Approximate values from a learned model for known or invented materials (not simulated directly).

ML-DD-r2SCANH with spin-orbit coupling predicts that Ba4GeTe2 (space group Pbam) has a predicted electronic band gap of 0.8 eV. ML-HSEsol gives CaCd16Zn15Te32 (space group I-4) a predicted electronic band gap of 1.8 eV. ML-HSEsol predicts that Mg9In14GeS32 (space group Cmm2) has a predicted electronic band gap of 2.2 eV. ML-DD-r2SCANH with spin-orbit coupling gives Rb3LiCr2O8 (space group P-3m1) a predicted electronic band gap of 6.4 eV. ML-HSE06 hybrid DFT predicts that RhSnF7 (space group Pnna) has a predicted electronic band gap of 3.5 eV. ML-evGW0 predicts that Y15ScPd8O40 (space group P1) has a predicted electronic band gap of 3.4 eV. ML-HSE06 hybrid DFT gives Sr4SnP (space group Cmcm) a predicted electronic band gap of 0.0 eV. ML-HSE06 hybrid DFT predicts that V15H11NO2S (space group P-1) has a predicted electronic band gap of 0.0 eV. ML-HSE06+D3 predicts that K7AsSe2 (space group Pnma) has a predicted electronic band gap of 1.3 eV. ML-HSE06 hybrid DFT predicts that DyInGe (space group Cmcm) (remark: 4f levels left out) has a predicted electronic band gap of 0.0 eV. ML-HSE06 hybrid DFT predicts that BiMnSe2Cl (space group Pmc21) has a predicted electronic band gap of 2.1 eV. ML-HSE06 hybrid DFT predicts that Sr2YSbO6 (space group Fm-3m) has a predicted electronic band gap of 5.6 eV. ML-HSE06 hybrid DFT gives Ti4BCS2 (space group P-3m1) a predicted electronic band gap of 0.0 eV. ML-HSE06 hybrid DFT gives Na3Sc8Sb9N3 (space group P4mm) a predicted electronic band gap of 0.0 eV. ML-HSE06 hybrid DFT gives Mn3CoAg3F14 (space group P2_1/c) a predicted electronic band gap of 1.7 eV. ML-HSE06 hybrid DFT predicts that Ca3Ti2O7 (space group Pbcn) has a predicted electronic band gap of 4.2 eV. ML-HSE06 hybrid DFT predicts that CaLa2In3Bi4 (space group P6_3/mmc) has a predicted electronic band gap of 0.0 eV. ML-G0W0 with spin-orbit coupling gives HgZn2OS2 (space group Cmc2_1) a predicted electronic band gap of 1.8 eV. ML-HSE06 hybrid DFT gives AgLaGeS3 (space group P42_12) a predicted electronic band gap of 2.2 eV. ML-GW (G0W0@r2SCAN) predicts that RbBa16Bi15O24 (space group Cm) has a predicted electronic band gap of 0.8 eV. ML-HSE06+D3 gives HIn2 (space group Pnma) a predicted electronic band gap of 0.0 eV. an ML model of an optimally tuned hybrid with spin-orbit coupling gives C4H8N2O3 (space group P2_1/c) a predicted electronic band gap of 8.0 eV. ML-HSE06 hybrid DFT predicts that La3Dy7H28O29 (space group P-1) (remark: 4f levels left out) has a predicted electronic band gap of 6.1 eV. ML-HSE06 hybrid DFT gives germanium monoxide (space group Amm2) a predicted electronic band gap of 2.1 eV.